ML-r²SCAN+rVV10 predicts that MgSr₂BaO₄ [#15] has a mean electron mass of 0.69 electron masses. ML-r2SCAN meta-GGA predicts that Rb5NaCu6Mo2O9 [P63] has a mean electron mass of 1.76 electron masses. ML-r2SCAN meta-GGA predicts that Na3TlNp2S6 [I-4m2] has a mean electron mass of 9.5 electron masses. ML-r2SCAN meta-GGA gives TlLu3V4O16 [P-4m2] a mean electron mass of 1.31 electron masses. ML-r2SCAN meta-GGA gives thallium tetrafluoroaluminate [#140] a mean electron mass of 0.66 electron masses. ML-r2SCAN meta-GGA gives Ba4SrO5 [I4/m] a mean electron mass of 0.56 electron masses. ML-r2SCAN meta-GGA predicts that InAc₃S₆ [#36] has a mean electron mass of 0.69 electron masses. ML-r²SCAN+rVV10 predicts that Cs2Ga18Te15Se8 [P-62m] has a mean electron mass of 0.38 electron masses. ML-r²SCAN+U gives V₂ZnSrNa₂O₈ [#2] a mean electron mass of 8.4 electron masses. ML-r2SCAN meta-GGA predicts that Cs₃HS₂O₈ [#14] has a mean electron mass of 0.50 electron masses. ML-r²SCAN+U predicts that Sr₈La₃BMo₃WO₂₄ [#14] has a mean electron mass of 2.9 electron masses. ML-r²SCAN+rVV10 gives K₄CsS₃Br₈ [#2] a mean electron mass of 9.8 electron masses.